Estimated by a model fitted to DFT

Calculations on P63/mmc Lu(0001) on Fm-3m DyH2(111) with estimated r2SCAN+rVV10 yield a work per unit area to separate the interface into two free surfaces of 2 J/m². Calculations on a Pm-3m HoRh(111)/R-3m Y2C(0001) stack with estimated r2SCAN+rVV10 yield a work per unit area to separate the interface into two free surfaces of 2.6 J/m². With estimated r2SCAN+rVV10, we obtain for a Fm-3m Rh2P(110)/Pnma NdRhO3(100) stack (remark: this method failed a lab check: work of separation) a work per unit area to separate the interface into two free surfaces of 2.2 J/m². Calculations on a Fm-3m Li2S(110)/P4_12_12 SiO2(100) stack with estimated r2SCAN+rVV10 yield a work per unit area to separate the interface into two free surfaces of 2.1 J/m². With estimated r2SCAN+rVV10, we obtain for P4/mmm FePt(001) on C2/m AlWO4(20-1) (remark: this method failed a lab check: work of separation) a work per unit area to separate the interface into two free surfaces of 1.4 J/m². With estimated r2SCAN+rVV10, we obtain for Fm-3m Pd(100) on Pm-3m ScAl3(110) a work per unit area to separate the interface into two free surfaces of 4.8 J/m². With estimated r2SCAN+rVV10, we obtain for P63mc InN(10-10) on Pnnm InS(101) a work per unit area to separate the interface into two free surfaces of 1.3 J/m². With estimated r2SCAN+rVV10, we obtain for the Rh(001)/MoB(110) (α-MoB structure) interface (remark: this method has passed no lab check, and failed one on pairs that react) a reversible work per unit area to separate the interface into two free surfaces of 4.7 J/m².